* AlHg2KS4 (space group C2221), (100) surface: ML-r2SCAN surface energy γ 0.2 J/m^2
* Al3LiCs2I12 (space group I222), (010) surface: ML-r²SCAN+rVV10 surface energy γ 0.1 J/m^2
* Tl3NbTe2Se2 (space group Fmm2), (110) surface: ML-r²SCAN+rVV10 surface energy γ 0.3 J/m^2
* CdGeP2 (space group I-42d), (102) surface: ML-r2SCAN surface energy γ 0.7 J/m^2